At the ML-r2SCAN level, the (111) surface of TaVNiPt (space group Pmmm) shows a ΔE_O* (r2SCAN) of -2.35 eV.